Output of a DFT surrogate for possibly hypothetical materials (not first-principles results):

With ML-r2SCAN+U+rVV10, we obtain for WOF3 (space group No. 44) a volume of 13.6 A^3/atom.
With ML-r2SCAN, we obtain for RbFeH3 (space group P63/mmc) a volume of 14.0 A^3/atom.